Estimates for ideal, clean interfaces

formula	functional	remark	W<sub>sep</sub> [J/m²]
P63/mmc Ti2AlC(0001) on F-43m GaN(110)	estimated r²SCAN+rVV10	this method failed a lab check: work of separation	3.59
I4/mcm V5Si3(101) on Fm-3m NaBr(110)	estimated r²SCAN+rVV10	this method failed a lab check: work of separation	0.72
R-3m KSmS2(0001) on Fm-3m Cs2ZrCl6(111)	estimated r²SCAN+rVV10	-	0.27
Pm-3m TmIn3(100) on Fm-3m Pt(111)	estimated r²SCAN+rVV10	-	3.95
cubic MgPd(110)/tetragonal Zr<sub>3</sub>Si(100) stack	estimated r²SCAN+rVV10	-	2.64
Pm-3m MgAu(111) on P-3m1 Ti2O(0001)	estimated r²SCAN+rVV10	-	3.2
orthorhombic CoGe<sub>2</sub>(111)/half-Heusler ZrCoBi(110) stack	estimated r²SCAN+rVV10	this method failed a lab check: work of separation	2.06
orthorhombic AlGaN<sub>2</sub>(010) [wurtzite (10-10)]/rhombohedral Tl<sub>2</sub>O(0001) stack	estimated r²SCAN+rVV10	-	0.68
Pm-3n Cr3Si(111) on P63/mmc MoTe2(0001)	estimated r²SCAN+rVV10	this method failed a lab check: work of separation	1.72
tetragonal Nb<sub>4</sub>O<sub>5</sub>(100)/cubic La(100) stack	estimated r²SCAN+rVV10	-	3.18
Cmc21 Cs2Se3(010) on Pnma CaZrO3(010)	estimated r²SCAN+rVV10	-	0.56
cubic ScSe(100)/tetragonal Ta<sub>2</sub>B(101) stack	estimated r²SCAN+rVV10	-	2.73
Pnma SrZrO3(101) on Fm-3m Li2S(110)	estimated r²SCAN+rVV10	-	1.21
orthorhombic Ag<sub>3</sub>AsS<sub>4</sub>(010)/tetragonal CsN<sub>3</sub>(100) stack	estimated r²SCAN+rVV10	-	0.38
cubic rubidium hexachloroplatinate (110) deposited on orthorhombic HfGeTe4(010)	estimated r²SCAN+rVV10	-	0.14
cubic ZrN(100)/rhombohedral Th<sub>3</sub>N<sub>4</sub>(0001) stack	estimated r²SCAN+rVV10	this method failed a lab check: work of separation	1.93